Estimates, from a fitted model

For each compound: ML-estimated band gap [eV]; ML-estimated rigidity modulus [GPa]
Cs$_5$Nb$_2$S$_4$Cl$_9$, 2.4 7.5
PbCu$_2$GeS$_4$, 1.8 24.8
CeTm$_3$B$_4$O$_{12}$, 3.8 67
Cd$_{0.57}$Hg$_{0.43}$Se, 0.75 15.8
Co3Ge2O8, 2.8 78
Ni$_2$SiO$_{3.95}$Se$_{0.05}$, 4.3 90
CaLi$_4$(NO$_3$)$_2$, 3.3 24.3
Cs$_{0.3}$Rb$_{0.7}$NbMoO$_6$, 3.1 32.1
Ba$_2$Cu$_2$ZrSe$_{3.75}$S$_{1.25}$, 1.2 28.4
Rb$_2$Ca$_3$(La$_4$S$_7$)$_4$, 2.7 31.6
LaInSi$_2$O$_7$, 5.3 56
Nb11(CuO6)5, 1.8 49.2
BeSe$_{0.98}$O$_{0.02}$, 3.9 54
GeAlBO4, 4.3 62
CuH$_6$C$_2$S$_7$, 2.5 7.6
La3In2BiS3N4, 1.6 40.9
Gd4Ge2S3O7, 3.4 51
Hg$_3$As$_{0.98}$P$_{0.02}$S$_4$Cl, 2.5 15.1
CuCS0.94O0.06NI0.01, 3.8 13.9
F2, 6.1 3.52
Al0.4In0.6N, 2.4 81
ErSc(FeO$_3$)$_2$, 1.8 83
CuBiSF$_2$, 1.5 27.9
Cr$_2$SiO$_{3.95}$Se$_{0.05}$, 3.2 64
FeLaS$_3$, 0.58 32.2
Na$_4$SrN$_2$, 1.2 21.3
V1.8Cr0.2O3, 0.57 82
Na4ZnGe6S6N6 (P-31c), 3.0 28.2
Sb$_2$Se$_{2.5}$S$_{0.5}$, 1.2 15.0
BN$_{0.96}$S$_{0.04}$, 5.5 145
KCoSe$_2$, 1.0 18.2
Ba$_4$V$_2$(Se$_2$O$_7$)$_3$, 2.9 20.4